## amorphous silicon-tellurium-selenium (21 at.% Si, 22 at.% Te and 57 at.% Se)
ML-r2SCAN+D3 results
remark: a learned potential made the glass
formation energy: -0.20 eV per atom

## Si0.8Sr0.1Al0.1O1.85 glass
ML-DFT (r2SCAN) results
remark: a learned potential made the glass
formation energy: -2.99 eV per atom

## Se0.7Ge0.22Sb0.08 glass
ML-r2SCAN+D3 results
remark: a learned potential made the glass
formation energy: -0.15 eV per atom

## amorphous Ti47Sr45Si8 oxide
ML-DFT (r2SCAN) results
remark: a learned potential made the glass
formation energy: -3.19 eV per atom

## silicon magnesium oxynitride glass (Si0.66Mg0.34O1.334N0.217)
ML-DFT (r2SCAN) results
remark: a learned potential made the glass
formation energy: -2.62 eV per atom

## silicon scandium magnesium oxynitride glass (Si0.64Sc0.22Mg0.14O1.273N0.318)
ML-DFT (r2SCAN) results
remark: a learned potential made the glass
formation energy: -2.67 eV per atom

## Te0.76Ge0.24 glass
ML-r2SCAN+D3 results
remark: a learned potential made the glass
formation energy: 0.08 eV per atom

## amorphous Al70Si19La11 oxide
ML-DFT (r2SCAN) results
remark: a learned potential made the glass
formation energy: -3.17 eV per atom

## amorphous Ta39Al38Si23 oxide
ML-DFT (r2SCAN) results
remark: a learned potential made the glass
formation energy: -2.99 eV per atom

## amorphous Sb67Sr33 oxide
ML-DFT (r2SCAN) results
remark: a learned potential made the glass
formation energy: -2.22 eV per atom

## amorphous Ge26As20Si15S39
ML-r2SCAN+D3 results
remark: a learned potential made the glass
formation energy: -0.22 eV per atom

## Te0.6Ge0.37Ga0.03 glass
ML-r2SCAN+D3 results
remark: a learned potential made the glass
formation energy: 0.04 eV per atom

## La0.56Si0.39Ta0.05O1.74 glass
ML-DFT (r2SCAN) results
remark: a learned potential made the glass
formation energy: -3.43 eV per atom

## Se0.35Sb0.27Ge0.21As0.17 glass
ML-r2SCAN+D3 results
remark: a learned potential made the glass
formation energy: -0.04 eV per atom

## Al0.66Si0.21Mg0.13O1.54 glass
ML-DFT (r2SCAN) results
remark: a learned potential made the glass
formation energy: -3.05 eV per atom

## S0.58Sb0.33Ge0.09 glass
ML-r2SCAN+D3 results
remark: a learned potential made the glass
formation energy: -0.22 eV per atom